Ir(100)–1L-antimonene interface by ML-r²SCAN+rVV10 with HSE06 band edges (remark: this method failed a lab check) -> electron barrier 1.00 eV
PtTe–1L-HfSe2 interface by ML-r²SCAN+rVV10 with HSE06 band edges (remark: this method failed a lab check) -> electron barrier 0.26 eV
monolayer BiOBr on Ti(0001) by ML-r²SCAN+rVV10 with HSE06 band edges (remark: this method failed a lab check) -> electron barrier -0.28 eV
ZrC(100)–1L-MoSe2 interface by ML-r²SCAN+rVV10 with HSE06 band edges (remark: this method failed a lab check) -> electron barrier 0.34 eV
monolayer phosphorene on Al(111) by ML-r²SCAN+rVV10 with HSE06 band edges (remark: this method failed a lab check) -> electron barrier 0.41 eV
TaC(100)–1L-SnS interface by ML-r²SCAN+rVV10 with HSE06 band edges (remark: this method failed a lab check) -> electron barrier 0.54 eV
CuZn(110)–1L-GaS interface by ML-r²SCAN+rVV10 with HSE06 band edges (remark: this method failed a lab check) -> electron barrier 0.87 eV
monolayer MoS2 on graphite by ML-r²SCAN+rVV10 with HSE06 band edges (remark: this method failed a lab check) -> electron barrier 0.37 eV
monolayer HfS2 on AuIn2(111) by ML-r²SCAN+rVV10 with HSE06 band edges (remark: this method failed a lab check) -> electron barrier 0.28 eV
monolayer ZrNCl on PtTe by ML-r²SCAN+rVV10 with HSE06 band edges (remark: this method failed a lab check) -> electron barrier 0.29 eV
monolayer WSi2N4 on Os(0001) by ML-r²SCAN+rVV10 with HSE06 band edges (remark: this method failed a lab check) -> electron barrier 1.63 eV
monolayer HfS2 on Cu(110) by ML-r²SCAN+rVV10 with HSE06 band edges (remark: this method failed a lab check) -> electron barrier 0.27 eV